Compound  Symmetry  Method  Remark  Result
monoclinic Cr3Ag8O12Br2  No. 14  ML-r²SCAN shifted to the HSE06 gap  -  optical anisotropy Δn (589 nm) 0.081
triclinic Pb18H18O2  No. 2  ML-r²SCAN + SOC  -  VB spin-splitting coefficient α 0.0000 eV Å
hexagonal Ga2BaO4  No. 187  ML-r²SCAN  -  estimated volume deformation potential of the minimum direct band gap -2.88 eV
amorphous La0.81Mg0.1Hf0.09O1.495  -  ML-r²SCAN+rVV10  a learned potential made the glass  avg. CN of cations 6.23
cubic AgPtRhSc  No. 217  ML-r²SCAN  -  C_abs/V of a small sphere in water (700–1350 nm) 4.90 μm²/μm³
rhombohedral Rh2Sn3In3Al2Ba2  No. 166  ML-r²SCAN  -  imaginary dielectric function ε2 (interband only) at 3 eV 14.9
tetragonal Au12Mo5Ni3Cu10  No. 123  ML-r²SCAN  -  stiffness matrix element C12 129 GPa
orthorhombic Bi8La3Sr4Ba2Sb4  No. 59  ML-r²SCAN  -  average elastic wave velocity vm 2.00 km s⁻¹